Estimates, from a fitted model

entry: FeH4C6S2F3 | ML-estimated volume per atom V₀ | 12.86 Å³/atom

entry: NdVSe4 | ML-estimated band gap | 1.23 electron volts

entry: Cs2Ge(PSe3)2 | ML-estimated band gap | 1.80 electron volts

entry: Sr1.66Ca0.34YTaO6 | ML-estimated band gap | 4.69 electron volts